# A fitted model's guesses for known or invented materials (not first-principles results)

Q: What does ML-DFT-r2SCAN give for a (001) slab of Ta$_{3}$CS$_{3}$ [P2$_{1}$/m, monoclinic]?
A: The hydrogen adsorption energy calculated with the r²SCAN functional is 0.07 eV.

Task: estimate the ML-RPBE result for a (01$\bar{1}$2) slab of Ti$_{4}$Sn$_{2}$C$_{3}$ [P$\bar{3}$m1, trigonal].
Answer: DFT-RPBE adsorption energy E$_{ads}$ of H -0.24 eV

Task: estimate the ML-RPBE result for the (310) surface of Y4Zr9Sc2Zn3C6 [C2/c].
Answer: DFT-RPBE adsorption energy E$_{ads}$ of H -1.10 eV

Task: estimate the ML model of the study of adsorption in HSE06 (starting from r2SCAN's structures) result for a (10$\bar{1}$1) slab of thorium diboride [P6/mmm, hexagonal].
Answer: E$_{ads}$ of OH (HSE06) -1.98 eV

Task: estimate the ML model of the study of adsorption in HSE06+D4 (starting from r2SCAN's structures) result for a (101) slab of Mg$_{8}$Ir$_{2}$Ga [P1, triclinic].
Answer: ΔE$_{ads}$ of H (HSE06-D4) -0.64 eV

Task: estimate the ML-RPBE result for a (001) slab of Ag$_{5}$ZnP [P4/mmm, tetragonal].
Answer: DFT-RPBE adsorption energy E$_{ads}$ of H 0.26 eV

Task: estimate the ML-BEEF-vdW, on RPBE's structures result for the (120) surface of Ba3Sr3O4 [Pmn21].
Answer: energy of adsorption E$_{ad}$ of hydrogen at the BEEF-vdW level -0.73 eV

Task: estimate the ML-RPBE result for a (10$\bar{1}$3) slab of Y$_{3}$AgGa$_{3}$ [P$\bar{3}$m1, trigonal].
Answer: E$_{ads}$ of CO (RPBE) -1.50 eV

Task: estimate the ML-RPBE result for a (31$\bar{2}$) slab of Ag$_{2}$AuZn$_{7}$ [Cm, monoclinic].
Answer: DFT-RPBE adsorption energy E$_{ads}$ of O 0.30 eV

Task: estimate the ML-RPBE result for the (0001) surface of Y2Pt6CuB [R-3m].
Answer: DFT-RPBE adsorption energy E$_{ads}$ of S -1.61 eV

Q: What does ML-RPBE give for the (001) surface of Ca2MnGe2 [C2/m]?
A: The DFT-RPBE adsorption energy E$_{ads}$ of N is -0.08 eV.

Q: What does ML-RPBE give for the (112) surface of Hf2Zr2In2N3 [P-4m2]?
A: The DFT-RPBE adsorption energy E$_{ads}$ of H is -0.68 eV.